Surrogate-model predictions for known or invented materials (not first-principles results):

Calculations on MnSbS2Cl (space group Pnma, no. 62) with ML-r2SCAN+rVV10 yield a hole density-of-states effective mass of 4.0 m_0.
Calculations on Y4SiCBi (space group Cmcm) with ML-r²SCAN yield a phonon cut-off frequency ν_max of 526 cm⁻¹.
Calculations on RhFeHfLa (space group P4mm, no. 99) with ML-r²SCAN yield a saturation magnetization of 0.055 T.
Calculations on Zn (0001)/Nb2C (01−11) (anti-CdI2 structure) with ML-r2SCAN+rVV10 yield an interlayer distance at the interface of 2.12 Å.